# A fitted model's guesses for possibly hypothetical materials (not simulated directly)

According to ML-r²SCAN+rVV10, Ba2ZrO4(001) on SiGe(110) (remark: this method failed a lab check) has a work of interfacial separation of 0.84 J/m^2.
According to ML-r²SCAN+rVV10, TiC(100) on YOF(0001) (remark: this method failed a lab check) has a work of interfacial separation of 0.49 J/m^2.
At the ML-r²SCAN+rVV10 level, MnPt(001) on CuScO2(10-10) (remark: this method failed a lab check) shows a work of interfacial separation of 1.67 J/m^2.
According to ML-r²SCAN+rVV10, Pm-3m TlBr(110) on C2/c BiVO4(110), fit 3 (remark: this method failed a lab check) has a work of interfacial separation of 0.43 J/m^2.
According to ML-r²SCAN+rVV10, Al(111) on Ta3N5(110) (remark: this method failed a lab check) has a work of interfacial separation of 1.47 J/m^2.
At the ML-r²SCAN+rVV10 level, Pm-3m LaCd(110) on Fm-3m KF(100) (remark: this method failed a lab check) shows a work of interfacial separation of 0.46 J/m^2.
At the ML-r²SCAN+rVV10 level, SrAg5(10-10) on NaLuS2(0001) (remark: this method failed a lab check) shows a work of interfacial separation of 0.77 J/m^2.
According to ML-r²SCAN+rVV10, PbF2(110) on Bi2Al4O9(100) (remark: this method failed a lab check) has a work of interfacial separation of 0.67 J/m^2.
At the ML-r²SCAN+rVV10 level, BeO(11-20) on Cu2O(110) (remark: this method failed a lab check) shows a work of interfacial separation of 0.98 J/m^2.
According to ML-r²SCAN+rVV10, Sb2Te(0001) on tetragonal BaTiO3(110) (remark: this method failed a lab check) has a work of interfacial separation of 0.35 J/m^2.
According to ML-r²SCAN+rVV10, Nb3Ge(100) on YOF(01-12) (remark: this method failed a lab check) has a work of interfacial separation of 1.20 J/m^2.
At the ML-r²SCAN+rVV10 level, TaC(100) on ZrOS(110) (remark: this method failed a lab check) shows a work of interfacial separation of 1.20 J/m^2.
At the ML-r²SCAN+rVV10 level, R-3m KNdS2(0001) on P42/mnm TiO2(110) (remark: this method failed a lab check) shows a work of interfacial separation of 0.42 J/m^2.
At the ML-r²SCAN+rVV10 level, TaTe2(20-1) on SiGe(110) (remark: this method failed a lab check) shows a work of interfacial separation of 0.56 J/m^2.
According to ML-r²SCAN+rVV10, I4/mcm BaTe2(112) on P21/c Pb2O3(10-1) (remark: this method failed a lab check) has a work of interfacial separation of 1.06 J/m^2.
According to ML-r²SCAN+rVV10, cubic ZnS(111)B on Al4SiC4(10-10) (remark: this method failed a lab check) has a work of interfacial separation of 1.75 J/m^2.
At the ML-r²SCAN+rVV10 level, Na(100) on Pd7Se4(010) (remark: this method failed a lab check) shows a work of interfacial separation of 1.76 J/m^2.
According to ML-r²SCAN+rVV10, ZrSiO4(100) on CoF2(100) (remark: this method failed a lab check) has a work of interfacial separation of 1.54 J/m^2.
At the ML-r²SCAN+rVV10 level, Fm-3m Ac(100) on P4/nmm BiOCl(001) (remark: this method failed a lab check) shows a work of interfacial separation of 1.19 J/m^2.
According to ML-r²SCAN+rVV10, ZrSiSe(001) on V(100) (remark: this method failed a lab check) has a work of interfacial separation of 2.23 J/m^2.
According to ML-r²SCAN+rVV10, Si3Ge(112) [diamond structure (110)] on PbSe(100) (remark: this method failed a lab check) has a work of interfacial separation of 0.94 J/m^2.
At the ML-r²SCAN+rVV10 level, Ti5Si3(10-10) on ZnTe(110) (remark: this method failed a lab check) shows a work of interfacial separation of 2.02 J/m^2.
According to ML-r²SCAN+rVV10, LiI(100) on ZnSiN2(010) (remark: this method failed a lab check) has a work of interfacial separation of 0.83 J/m^2.
At the ML-r²SCAN+rVV10 level, Ac(100) on Hf5Te4(100) (remark: this method failed a lab check) shows a work of interfacial separation of 1.15 J/m^2.
According to ML-r²SCAN+rVV10, hexagonal La(0001) on Zr3Al3C5(0001) (remark: this method failed a lab check) has a work of interfacial separation of 2.37 J/m^2.
According to ML-r²SCAN+rVV10, PbO(100) on AlAs(110) (remark: this method failed a lab check) has a work of interfacial separation of 0.24 J/m^2.
At the ML-r²SCAN+rVV10 level, InP(100) on Cu2ZnSiS4(010) (remark: this method failed a lab check) shows a work of interfacial separation of 0.65 J/m^2.
At the ML-r²SCAN+rVV10 level, BaHCl(001) on cubic ZnS(100), lattice match 2 (remark: this method failed a lab check) shows a work of interfacial separation of 0.51 J/m^2.
At the ML-r²SCAN+rVV10 level, P-31c Ti6O(0001) on Imm2 SrSi6N8(100), fit 2 (remark: this method failed a lab check) shows a work of interfacial separation of 3.93 J/m^2.
According to ML-r²SCAN+rVV10, Ba2ZnBi2(010) on tetragonal BaTiO3(110) (remark: this method failed a lab check) has a work of interfacial separation of 0.89 J/m^2.
According to ML-r²SCAN+rVV10, P63/mmc Zn(0001) on P-3m1 Ge2Sb2Te5(0001) (remark: this method failed a lab check) has a work of interfacial separation of 0.48 J/m^2.
At the ML-r²SCAN+rVV10 level, MgF2(110) on Ca4As2O(001), lattice match 2 (remark: this method failed a lab check) shows a work of interfacial separation of 0.62 J/m^2.